Estimates, from a fitted model

# ML-estimated microhardness [GPa]; ML-estimated volume per atom [Å³]
TaBi2Te2S2: 1.37 27.5
SiMo2.85B0.15: 14.3 14.22
Ta0.6Ti0.4B: 26.9 10.89
TiCoCu: 4.90 12.83
LiAgIn2Sn0.8Ge0.2S6: 2.22 23.5
Mn2CrSn: 3.94 15.06
TaGe: 7.3 16.71
DyMn1.25Cu0.75Si2: 6.0 15.80
AlBRu: 10.9 11.17
H6GdRu7Fe2Ge4: 7.2 11.35
Ni2Cu: 2.22 11.16
C2P2O: 3.00 18.90
Nb2AlN: 4.60 13.78
CeZn2Bi2: 1.97 27.5
La0.7Ho2.3NbO7: 8.5 13.51
Eu0.8Ca0.2: 0.275 46.8
Li3Os2Br3O13: 2.43 15.27
Ca2AlFeO5: 7.1 11.97
Mn2Ni: 3.52 12.71
Cd3BaSn2: 1.73 28.2
cubic ZrHf2C3 (Fm-3m): 26.0 12.88
NiTb2Se4: 3.02 22.4
orthorhombic NdHo2TaO7 (Cmcm): 9.0 13.49
Ag3Ge: 3.03 16.89